Machine-learned estimates follow: all values approximate what the named method would give, and none is a calculation or measurement. Some random noise has been added.

The value we adopt for the ML-predicted r2SCAN meta-GGA interface segregation energy (lowest-energy interface site minus semiconductor bulk site) of the In_Si substitutional defect at the buried interface of amorphous La$_{0.6}$Sc$_{0.4}$O$_{1.5}$-covered SiGe (001) (remark: an idealized interface; a learned potential made the glass) is -0.74 eV.
The value we adopt for the ML-predicted r2SCAN meta-GGA relaxed adhesion energy (work per area to split the interface, minimized over which surface keeps the impurity) of Pb (001) on Si-terminated A15-type Mo$_{3}$Si (110) with 4.5 silicon atoms per square nanometre between them (remark: not checked against measurements) is 0.89 J m⁻².
Within ML-predicted r2SCAN meta-GGA, the bulk-to-interface transfer energy (dopant energy at the best interface site minus that in the semiconductor) for arsenic on a host lattice site at the interface that Si (110) forms with Zn (hcp) (remark: an idealized interface) comes to about -1.06 eV.
The ML-predicted r2SCAN+rVV10 value of the interfacial work of separation for Pd (001)/wolframite-type InTaO$_{4}$ (-111) with hydrogen at 0.67 monolayer coverage between film and substrate (remark: this method failed a lab check: a work of adhesion's change between two substrates) is about 0.80 J m⁻².
[ML-predicted r2SCAN meta-GGA] The dopant segregation energy (best interface site relative to the semiconductor interior, negative if the interface is preferred) for magnesium on the Si sublattice at the interface that Si (110) forms with AuZn (remark: an idealized interface) is -2.5 eV.
If ML-predicted r2SCAN meta-GGA is used for interstitial vanadium at the Si (111) face beneath a layer of LaGe (remark: an idealized interface), the resulting dopant segregation energy is about -1.42 eV.
The ML-predicted HSE06 hybrid DFT functional places the pairing energy (neutral pair from neutral constituents, positive if bound) for a defect pair of F incorporated on the Ge sublattice and an interstitial W atom in zinc-blende SiGe (atomically ordered alloy) at 2.45 eV.
System: an interstitial lithium atom where Pt meets Ge (111) (remark: an idealized interface); functional: ML-predicted r2SCAN meta-GGA; dopant segregation energy (positive if the dopant prefers the semiconductor interior to every interface site): -1.2 eV.
Evaluating the total complex binding energy (summed formation energies of the neutral constituents minus that of the neutral cluster) for a vacancy with two C and one Si on neighbouring lattice sites in Ge (germanium) with ML-predicted HSE06 hybrid DFT gives about 0.2 eV.
The ML-predicted r2SCAN meta-GGA result for the energy of segregation (dopant at the optimal interface site minus dopant in the semiconductor) of an interstitial carbon atom at the junction of Sc$_{3}$Si$_{5}$ and Ge (001) (remark: an idealized interface) is about -2.2 eV.
For tellurium on a host lattice site where VNi$_{2}$Ga meets SiGe (110) (remark: an idealized interface), we find the ML-predicted r2SCAN meta-GGA dopant segregation energy (positive if the dopant prefers the semiconductor interior to every interface site) to be -2.1 eV.
The predicted interstitial binding energy (relative to the existing neutral cluster and a distant neutral interstitial, positive if bound) for the defect in diamond-cubic Ge (Fd-3m) made by adding a single boron interstitial to a monovacancy with three P substituted in its first shell, using ML-predicted HSE06 hybrid DFT, is about 3.9 eV.
